These calculated values have been blurred a little, so none is exact

approximate HSE06 run on alpha-Al2O3 (R-3c), Cl_O-Ge_Al complex finished: binding energy associated with Cl_O(+1) + Ge_Al(-2) → Cl_O–Ge_Al(-1) = 2.15 eV